Task: estimate the ML-DFT-r2SCAN result for LaIrRh (R3m).
Answer: highest plasma frequency 2.6 eV

Task: estimate the ML-DFT-r2SCAN result for Y3NiGe3 (C2/m).
Answer: highest plasma frequency 2.7 eV

Task: estimate the ML-r2SCAN+rVV10 result for BaSrPt2Sb2 (P-6m2).
Answer: highest plasma frequency 5.1 eV

Task: estimate the ML-DFT-r2SCAN result for Sr2Pd3ZnSn4 (P-3m1).
Answer: highest plasma frequency 5.6 eV

Task: estimate the ML-DFT-r2SCAN result for LaMgFe3Ge4 (P2_1/c).
Answer: highest plasma frequency 2.1 eV

Task: estimate the ML-DFT-r2SCAN result for Cu6Sn2Al (C2/m).
Answer: highest plasma frequency 6.9 eV

Task: estimate the ML-DFT-r2SCAN result for SrMg2InAs2 (P-3m1).
Answer: highest plasma frequency 3.3 eV

Q: What does ML-r2SCAN+rVV10 give for Nb3Ga2Sb4Se13 (I4mm)?
A: The highest plasma frequency is 1.8 eV.

Q: What does ML-DFT-r2SCAN give for MnPt12Sb3 (C2/m)?
A: The highest plasma frequency is 2.7 eV.

Task: estimate the ML-DFT-r2SCAN result for BiRuAsSe (P4/nmm).
Answer: highest plasma frequency 3.9 eV

Q: What does ML-DFT-r2SCAN give for LaAlAgZn2 (Imm2)?
A: The highest plasma frequency is 5.3 eV.

Task: estimate the ML-DFT-r2SCAN result for La6Rh5Au (Cmmm).
Answer: highest plasma frequency 3.9 eV

Q: What does ML-DFT-r2SCAN give for Hf4AlGaC2 (P-6m2)?
A: The highest plasma frequency is 4.9 eV.

Task: estimate the ML-DFT-r2SCAN result for Sc4MgPdGa2 (R-3m).
Answer: highest plasma frequency 2.8 eV

Task: estimate the ML-r2SCAN+rVV10 result for V8Sb4Te3 (C2/m).
Answer: highest plasma frequency 1.5 eV

Task: estimate the ML-DFT-r2SCAN result for Sc4BiSe2 (P-6m2).
Answer: highest plasma frequency 2.3 eV

Q: What does ML-DFT-r2SCAN give for CeCo9Al2 (P4/mbm)?
A: The highest plasma frequency is 3.1 eV.

Q: What does ML-DFT-r2SCAN give for Sc6Al3Zn8GeRh6 (P4/mmm)?
A: The highest plasma frequency is 4.1 eV.

Task: estimate the ML-DFT-r2SCAN result for Ta5Ga3Cu20Bi2 (Aem2).
Answer: highest plasma frequency 3.6 eV

Task: estimate the ML-DFT-r2SCAN result for ScMn5Sb8 (I-4m2).
Answer: highest plasma frequency 3.0 eV

Q: What does ML-DFT-r2SCAN give for Sc6As5P (C2/m)?
A: The highest plasma frequency is 2.6 eV.

Task: estimate the ML-DFT-r2SCAN result for HfMnRh2 (P4/mmm).
Answer: highest plasma frequency 4.3 eV

Q: What does ML-DFT-r2SCAN give for Er5Be2Te2 (Pmmm)?
A: The highest plasma frequency is 2.4 eV.

Task: estimate the ML-DFT-r2SCAN result for Ba2CoNi4Ge4 (P-6).
Answer: highest plasma frequency 3.1 eV